Estimates for ideal, clean interfaces

ML-r2SCAN+rVV10 predicts that P63/mmc Mg(10-10) on P-6m2 ZrTe(11-20) has a work of separation of 1.17 J/m².